The numbers that follow are not calculations or measurements: all are machine-learned estimates of what the specified method would give. Some random noise has been added.

What does ML-predicted r2SCAN give for the dopant segregation energy (best interface site relative to the semiconductor interior, negative if the interface is preferred) of aluminum occupying one Si site at the interface between Nb and Si(100) (remark: an idealized interface)? about -1.2 eV.
Using ML-predicted r2SCAN, we find that the segregation energy per dopant atom for sulfur on a host lattice site at the interface of Si(100) with an overlayer of YRh (relaxed from COD 2310893) (remark: an idealized interface) is about -2.4 eV.
The ML-predicted r2SCAN value of the segregation energy (negative when the best interface site is more stable than a site inside the semiconductor) for iron at an interstitial site placed at the amorphous Al₀.₆Nd₀.₄O₁.₅-on-Si(100) interface (remark: an idealized interface; a learned potential made the glass) is -0.10 eV.
According to ML-predicted r2SCAN, the interfacial segregation energy (energy at the preferred interface site, taking the semiconductor interior as zero) for zinc on the Ge sublattice at the interface that Ge(111) forms with PtGa₂ (remark: an idealized interface) equals -0.9 eV.
Turning to a single sulfur interstitial at the ErSi/Ge(100) interface (remark: an idealized interface), the ML-predicted r2SCAN minimum segregation energy (interface minus semiconductor interior, at the most favourable site) amounts to -2.64 eV.
Within ML-predicted r2SCAN, the segregation energy (dopant energy at the best interface site minus that inside the semiconductor) for the RhSn₂ (relaxed from COD 1523795)/Si(111) heterointerface hosting chromium at an interstitial site (remark: an idealized interface) comes to -1.29 eV.
Going by ML-predicted r2SCAN, the dopant segregation energy (best interface site relative to the semiconductor interior, negative if the interface is preferred) for the nitrogen interstitial at the buried interface of Nb₂AlC-covered Ge(110) (remark: an idealized interface) should be about -2.51 eV.
[ML-predicted r2SCAN] The segregation energy for iron at an interstitial site at the boundary between Si(110) and a film of TaC (remark: an idealized interface) is -2.5 eV.
In the case of arsenic on the Si sublattice at the buried interface of V (bcc)-covered SiGe(110) (remark: an idealized interface), the segregation energy (best interface site versus semiconductor bulk, negative values favour pile-up) from ML-predicted r2SCAN is about -1.21 eV.
